Estimated by a model fitted to DFT

Calculations on substitutional Hf on the Ga site and a single Te atom replacing As side by side in zinc-blende GaAs (space group F-43m) with ML-predicted HSE06 yield a binding energy (positive if they attract) (between neutral defects) of -0.08 eV.
With ML-estimated HSE06, we obtain for the V_Hf-O_i pair in monoclinic HfO2 a reaction energy gain for v_Hf(-4) + O_i(0) → v_Hf–O_i(-4) of 1.27 eV.
Calculations on the first-neighbour pair formed by Si on the Zr sublattice and the Li-on-Zr substitution in monoclinic ZrO2 (space group P21/c) with estimated HSE06 yield a binding energy evaluated at mid-gap of 0.9 eV.
With ML-estimated HSE06, we obtain for a Sn atom occupying a Ga site paired with a F atom at an interstitial site in wurtzite GaN a binding energy (positive if they attract) (between neutral defects) of 3.14 eV.
With ML-estimated HSE06, we obtain for the Be_i-H_i complex in bulk hexagonal BN a reaction energy gain for Be_i(0) + H_i(-1) → Be_i–H_i(-1) of 0.63 eV.
Calculations on Mo on Al's site next to O on N's site in wurtzite AlN with estimated HSE06 yield a binding energy of the pair in charge state +1 of 0.42 eV.
With estimated HSE06, we obtain for interstitial Cu next to interstitial N in Si-I a reaction energy gain for Cu_i(+1) + N_i(0) → Cu_i–N_i(+1) of 0.76 eV.
Calculations on F at an interstitial site with a vacant C site as its nearest neighbour in 4H-SiC with surrogate HSE06 yield a complex binding energy with E_F at mid-gap of 2.82 eV.
With ML-estimated HSE06, we obtain for a complex of Au at a Ge site and C in place of one Si atom in zinc-blende SiGe (an ordered alloy) an energy gain upon Au_Ge(0) + C_Si(0) → Au_Ge–C_Si(0) of 0.34 eV.
Calculations on Ga on the Y site next to interstitial Co in cubic Y2O3 (space group Ia-3) with ML-HSE06 yield a stabilization energy of the pair in Ga_Y(-2) + Co_i(-1) → Ga_Y–Co_i(-3) of 0.53 eV.
With ML-estimated HSE06, we obtain for Mg on the La sublattice paired with O at an interstitial site at nearest-neighbour distance in hexagonal La2O3 (space group P-3m1) a binding energy of the neutral pair of 0.63 eV.
With ML-estimated HSE06, we obtain for interstitial Na beside a vacancy on the S site in 2H-MoS2 (space group P63/mmc) a charge-conserving binding energy for v_S(-2) + Na_i(+1) → v_S–Na_i(-1) of 1.25 eV.
Calculations on a single Fe atom replacing Hf paired with Be occupying one Hf site at nearest-neighbour distance in HfZrO4 (space group Pc) (an ordered alloy) with surrogate HSE06 yield a binding energy for E_F pinned at the conduction band's bottom of -0.61 eV.
With ML-predicted HSE06, we obtain for an extra Cu atom between lattice sites paired with Na on the Si sublattice at nearest-neighbour distance in α-quartz SiO2 (space group P3221) a stabilization energy of the pair in Na_Si(-3) + Cu_i(+1) → Na_Si–Cu_i(-2) of 3.42 eV.
Calculations on an interstitial Cl atom as a nearest neighbour of a single Ag atom replacing Ge in Ge-I with estimated HSE06 yield a charge-neutral pair binding energy of 1.46 eV.
Calculations on a nearest-neighbor pair of the O vacancy and a Ba_Ga substitution in β-Ga2O3 (space group C2/m) with ML-estimated HSE06 yield an energy released by the reaction Ba_Ga(-1) + v_O(0) → Ba_Ga–v_O(-1) of 0.79 eV.
With ML-predicted HSE06, we obtain for a Ta atom occupying a Ti site beside a Fe_Ti substitution in rutile TiO2 (space group P42/mnm) a binding energy of the neutral pair of 2.35 eV.
With ML-estimated HSE06, we obtain for a Ga_O substitution next to Nb at an Al site in α-Al2O3 (space group R-3c) a binding energy (positive if they attract) (Ga_O(-1) + Nb_Al(0) → Ga_O–Nb_Al(-1)) of 1.75 eV.
With surrogate HSE06, we obtain for the nearest-neighbour configuration of Zn occupying one Ga site and Ba on the Zn sublattice in InGaZnO4 (space group P2/m) (an ordered alloy) a binding energy (positive if they attract) (Ba_Zn(0) + Zn_Ga(-1) → Ba_Zn–Zn_Ga(-1)) of 0.07 eV.